To the reader: each result here is what a machine-learned model estimates the named functional would give, not a calculation or measurement. Some random noise has been added.

For the segregation energy for a single arsenic atom replacing Si at the plane of contact between Ni2Ge (Co2Si type) and Si (110) (remark: an idealized interface), the ML-estimated r²SCAN value is about -0.50 eV.
With the ML-estimated r²SCAN functional, the interface segregation energy for interstitial vanadium at the junction of Zr2Cu and Si (001) (remark: an idealized interface) works out to -1.7 eV.
Going by ML-estimated r²SCAN, the segregation energy (energy change on moving the dopant from inside the semiconductor to its most stable interface site) for a single tungsten interstitial at the buried interface of La (fcc)-covered Si (111) (remark: an idealized interface) should be -2.1 eV.
Property: solute segregation energy (energy with the dopant at its preferred interface site less that with it in the semiconductor); system: interstitial oxygen at the interface that Ge (111) forms with PtSi (MnP type) (remark: an idealized interface); ML-estimated r²SCAN value: -0.5 eV.
System: an extra niobium atom between lattice sites at the Si3Ge (001) face beneath a layer of HfO2 (remark: an idealized interface; a learned potential made the glass); functional: ML-estimated r²SCAN; segregation energy: -1.2 eV.
In the case of a single selenium atom replacing Si at the interface of La on SiGe (001) (remark: an idealized interface), the interface segregation energy (lowest-energy interface site minus semiconductor bulk site) from ML-estimated r²SCAN is -4.0 eV.
As for one bismuth atom in place of a host Si atom at the junction of La0.8Si0.2O1.6 and Si (001) (remark: an idealized interface; a learned potential made the glass), the interfacial segregation energy with ML-estimated r²SCAN comes out at about 0.37 eV.
In ML-estimated r²SCAN, the best-site segregation energy associated with the Mn_i defect at an interface site in the W/Ge (001) stack (remark: an idealized interface) is about -2.2 eV.
For the Mo_i defect at the Ge (111) face beneath a layer of La (remark: an idealized interface), the ML-estimated r²SCAN segregation energy (minimum dopant energy over interface sites minus its energy within the semiconductor) is -3.82 eV.
If you need the segregation energy per dopant atom for an interstitial boron atom at an interface site in the Ni3Si/Ge (110) stack (remark: an idealized interface), ML-estimated r²SCAN gives -3.2 eV.
The short answer is that the ML-estimated r²SCAN segregation energy (energy change on moving the dopant from inside the semiconductor to its most stable interface site) for an interstitial cobalt atom placed at the YCu2-on-Si (111) interface (remark: an idealized interface) is -2.01 eV.
Our ML-estimated r²SCAN estimate of the solute segregation energy (energy with the dopant at its preferred interface site less that with it in the semiconductor) for the V3Ge (relaxed from COD 1538974)/Si (001) interface with the As_Si substitutional defect (remark: an idealized interface) is -0.6 eV.
For the Mg_Si substitutional defect at the interface of NiGe on Si (111) (remark: an idealized interface), the best-site segregation energy expected from ML-estimated r²SCAN is -2.2 eV.
